ML estimates for known or invented materials:

Ge/Si0.03125Ge0.96875, (001) orientation, at the in-plane lattice constant of In0.875Al0.125P by ML-HSE06 + SOC (remark: this method failed a lab check) -> valence band offset Ev(first layer) − Ev(second layer) 0.02 eV